These calculated values have been blurred a little, so none is exact.

For a system consisting of a nearest-neighbor Sb_Sn–Zn_Sn pair in rutile tin dioxide, the approximate HSE06 pairing energy for neutral pair from neutral constituents (isolated defects minus complex) is about 2.48 eV.
For a nearest-neighbor As_N–In_Ga pair in hexagonal gallium nitride, the pairing energy for neutral pair from neutral constituents (isolated defects minus complex) at the approximate HSE06 level of theory is about -0.36 eV.
For a nearest-neighbor C_O–W_Hf pair in monoclinic hafnia (remark: C_O–W_Hf can rearrange into a lower defect), approximate r2SCAN gives the charge-state transition level (-1/-2) referenced to the VBM as 3.9 eV.
Question: For the CdS/MgS0.1875Se0.8125 heterojunction on a (110) InP substrate, what is the ΔE_c (MgS0.1875Se0.8125 relative to CdS) in approximate HSE06 + spin-orbit coupling? Answer: 1.03 eV.
The predicted metastable charge-state transition level (-4/-5) referenced to the VBM for a nearest-neighbor Ta_Hf–Va_O pair in ordered Hf0.5Zr0.5O2 (Pc, ordered arrangement of the alloy atoms) (remark: some electrons of Ta_Hf–v_O(-5) may be the host's own; Ta_Hf–v_O(-5) may not be converged), using approximate r2SCAN, is 4.9 eV.
Approximate HSE06 | a nearest-neighbor C_O–Va_O pair in baddeleyite-type hafnia | charge-state transition level (+4/0) referenced to the VBM | 2.97 eV
For the W_sep for body-centered cubic Mo (110) with a D019 Ti3Al (0001) overlayer, the approximate r2SCAN+rVV10 value is 5.2 J/m^2.
Approximate PBE0 pairing energy for C_O^{+4} + Ti_Hf^{0} -> (C_O-Ti_Hf)^{+4} (isolated defects minus complex) for a nearest-neighbor C_O–Ti_Hf pair in baddeleyite-type hafnia: about 1.4 eV.
For a system consisting of rhombohedral BaTiO3 (11-20) grown on rhombohedral Ca2PI (10-14), the approximate r2SCAN+rVV10 with HSE06 band edges ΔE_v (BaTiO3 relative to Ca2PI) is -2.6 eV.
Note that the approximate HSE06 pairing energy for neutral pair from neutral constituents (isolated defects minus complex) for a nearest-neighbor O_C–Va_C pair in diamond (carbon) is 5.05 eV.
We consider In0.6875Ga0.3125As0.375P0.625/In0.625Al0.375As on InP(001), for which the approximate HSE06 + spin-orbit coupling ΔE_v (In0.6875Ga0.3125As0.375P0.625 relative to In0.625Al0.375As) is -0.3 eV.
With approximate HSE06, the metastable charge-state transition level (+2/+1) under the CBM for Al on Hf's site next to N on O's site in HfZrO4 (Pc, an ordered alloy) is about 3.21 eV.
The approximate r2SCAN migration barrier along [0 0 1] for interstitial zinc diffusion in zircon-type hafnium silicate (neutral charge state) is about 0.42 eV.
The approximate HSE06 result for the metastable charge-state transition level (0/-1) under the CBM of a nearest-neighbor Al_Si–Al_Si pair in zirconium silicate (ZrSiO4) (I41/amd) is 4.7 eV.
